## MgP4Si2Sr (I-4)
ML-r2SCAN+rVV10, without spin-orbit coupling, over all directions results
average electron effective mass: 0.43 mₑ

## O6SnTi2 (C2/c)
ML-r2SCAN results
average electron effective mass: 2.11 mₑ

## Br6PbPuTl (P-31c)
ML-r2SCAN+U+rVV10 results
average electron effective mass: 32 mₑ

## AcGaNpO6 (P312)
ML-r2SCAN results
average electron effective mass: 14.9 mₑ

## Na2CuPdBr6 (P1)
ML-r2SCAN+rVV10 results
average electron effective mass: 7.3 mₑ

## Na2Ce2SiTe7 (P63/mmc)
ML-r2SCAN+rVV10 results
average electron effective mass: 6.5 mₑ

## NaCdTlCl5 (C2/c)
ML-r2SCAN results
average electron effective mass: 2.58 mₑ

## N3WY (R3c)
ML-r2SCAN results
average electron effective mass: 0.83 mₑ

## Br6Cs2Np (Fm-3m)
ML-r2SCAN+rVV10 results
average electron effective mass: 7.9 mₑ

## As2O12S3 (P2_1/c)
ML-r2SCAN+rVV10 results
average electron effective mass: 2.54 mₑ

## As4O13W (P-1)
ML-r2SCAN+rVV10 results
average electron effective mass: 0.90 mₑ

## Li2Mo3Nb3Re6Te16 (P1)
ML-r2SCAN+rVV10 results
average electron effective mass: 2.59 mₑ

## Al2Li2O15Pa2U2 (P-1)
ML-r2SCAN results
average electron effective mass: 25.0 mₑ

## K2NdP2S7 (P2_1/c)
ML-r2SCAN+rVV10 results
average electron effective mass: 1.64 mₑ

## BrFr2O6Tl3 (P1)
ML-r2SCAN results
average electron effective mass: 0.65 mₑ

## Er2O5S2Zr2 (I4/mmm)
ML-r2SCAN results
average electron effective mass: 0.69 mₑ

## InO11Sb2TeY (Cm)
ML-r2SCAN results
average electron effective mass: 0.37 mₑ

## LiCuPb2F8 (Cmmm)
ML-r2SCAN results
average electron effective mass: 13.4 mₑ

## Fr2RbTlCl6 (Fm-3m)
ML-r2SCAN+rVV10 results
average electron effective mass: 0.66 mₑ

## AmK5Mo4O16 (P2/m)
ML-r2SCAN results
average electron effective mass: 32 mₑ

## H5O5S3Zr4 (Cmc2_1)
ML-r2SCAN+rVV10 results
average electron effective mass: 2.46 mₑ

## Br6Cs2K3Rb (C2/m)
ML-r2SCAN+rVV10 results
average electron effective mass: 0.38 mₑ

## GdO4Rb2Sc (Pnnm)
ML-r2SCAN+rVV10 results
average electron effective mass: 0.71 mₑ

## Ba4Ca3F17Ti (P2_1)
ML-r2SCAN+U results
average electron effective mass: 40 mₑ